Machine-learning estimates, not calculations

Pm-3m NiAl(110) on C2/m TaAs2(20-1) by ML-predicted r2SCAN+rVV10 => separation work 2.25 J m⁻²
α-Ti3SiC2(0001) on an orthorhombic Ag2SeO4(001) substrate by ML-predicted r2SCAN+rVV10 (remark: this method failed a lab check: work of separation) => separation work 6.01 J m⁻²
hexagonal Hf2S(0001) on an orthorhombic SiSe2(100) substrate by ML-predicted r2SCAN+rVV10 (remark: this method failed a lab check: work of separation) => separation work 2.67 J m⁻²
tetragonal FePt(100) on a β-W(100) substrate by ML-predicted r2SCAN+rVV10 => separation work 5.52 J m⁻²
cubic C(110) on a monoclinic V2O5(001) substrate by ML-predicted r2SCAN+rVV10 => separation work 1.07 J m⁻²
defect chalcopyrite ZnAl2Se4(001) on a trigonal Pr2O2Se(01-11) substrate by ML-predicted r2SCAN+rVV10 => separation work 0.97 J m⁻²
rhombohedral AgScO2(01-12) on an orthorhombic Ca3AsN(100) substrate by ML-predicted r2SCAN+rVV10 => separation work 1.18 J m⁻²
orthorhombic BaI2(101) on a tetragonal SrO2(001) substrate by ML-predicted r2SCAN+rVV10 => separation work 0.34 J m⁻²
bcc W(111) on a cubic YMg(110) substrate by ML-predicted r2SCAN+rVV10 => separation work 3.25 J m⁻²
tetragonal AlGaAs2(100) [zincblende (110)] on a rock-salt MgO(100) substrate by ML-predicted r2SCAN+rVV10 => separation work 0.49 J m⁻²
antiperovskite Ti3AlN(110) on a tetragonal ZnGeAs2(101) substrate by ML-predicted r2SCAN+rVV10 (remark: this method failed a lab check: work of separation) => separation work 3.05 J m⁻²
cubic Ca(111) on a cubic Ba2MgWO6(111) substrate by ML-predicted r2SCAN+rVV10 (remark: this method failed a lab check: work of separation) => separation work 1.85 J m⁻²
orthorhombic PtF4(010) on a γ-AgI(100) substrate by ML-predicted r2SCAN+rVV10 => separation work 1.09 J m⁻²
tetragonal CuAlS2(101) on a rhombohedral Ba3Nb2O8(01-12) substrate by ML-predicted r2SCAN+rVV10 => separation work 1.15 J m⁻²
hexagonal TaB2(0001) on a CsCl-type NdZn(110) substrate by ML-predicted r2SCAN+rVV10 => separation work 3.43 J m⁻²
anti-ThCr2Si2-type Gd2BiO2(001) on a tetragonal PtS(101) substrate by ML-predicted r2SCAN+rVV10 (remark: this method failed a lab check: work of separation) => separation work 3.01 J m⁻²
tetragonal Ta4N5(001) on a monoclinic Ag2SiS3(001) substrate by ML-predicted r2SCAN+rVV10 (remark: this method failed a lab check: work of separation) => separation work 1.03 J m⁻²
orthorhombic Ba2ZnBi2(010) on an orthorhombic Y3TaO7(010) substrate by ML-predicted r2SCAN+rVV10 => separation work 0.78 J m⁻²
cubic FeNi3(111) on a rhombohedral CaPdF6(01-12) substrate by ML-predicted r2SCAN+rVV10 (remark: this method failed a lab check: work of separation) => separation work 1.86 J m⁻²
orthorhombic HfSi(110) on a L12 NbRh3(100) substrate by ML-predicted r2SCAN+rVV10 => separation work 4.24 J m⁻²
cubic TmAu(110) on a cubic ScNiSb(110) substrate by ML-predicted r2SCAN+rVV10 (remark: this method failed a lab check: work of separation) => separation work 2.3 J m⁻²
tetragonal Pd4Se(100) on an orthorhombic K2PtS2(011) substrate by ML-predicted r2SCAN+rVV10 (remark: this method failed a lab check: work of separation) => separation work 1.18 J m⁻²
enargite Cu3AsS4(010) on a rhombohedral RbTbSe2(0001) substrate by ML-predicted r2SCAN+rVV10 => separation work 0.3 J m⁻²
Ce(001)/V-ended V3Si(001) by ML-predicted r2SCAN+rVV10 (remark: this method has passed no lab check, and failed one on pairs that react) => ideal work of separation (W_sep) 3.09 J m⁻²
Cr(110) on BN(110) (zinc blende structure) by ML-predicted r2SCAN+rVV10 (remark: this method failed its lab check) => ideal work of separation (W_sep) 3.18 J m⁻²
Pm-3m Cu3Au(100) on P6/mmm MgB2(0001) by ML-predicted r2SCAN+rVV10 => separation work 4.18 J m⁻²
Fm-3m Th(111) on Fm-3m Cs2GeF6(110) by ML-predicted r2SCAN+rVV10 (remark: this method failed a lab check: work of separation) => separation work 0.61 J m⁻²
cubic BaNbO3(100) on a zircon-type HfSiO4(110) substrate by ML-predicted r2SCAN+rVV10 (remark: this method failed a lab check: work of separation) => separation work 1.14 J m⁻²
orthorhombic CoB(110) on a rhombohedral LiPb(01-12) substrate by ML-predicted r2SCAN+rVV10 => separation work 2.1 J m⁻²
cubic ZrOS(100) on a sulvanite-type Cu3TaTe4(100) substrate by ML-predicted r2SCAN+rVV10 => separation work 0.85 J m⁻²
413 MAX phase AlTi4N3(0001) on a trigonal Li2CeN2(0001) substrate by ML-predicted r2SCAN+rVV10 (remark: this method failed a lab check: work of separation) => separation work 0.96 J m⁻²
fcc Ag(110) on a tetragonal AlInP2(001) [zincblende (100)] substrate by ML-predicted r2SCAN+rVV10 (remark: this method failed a lab check: work of separation) => separation work 1.42 J m⁻²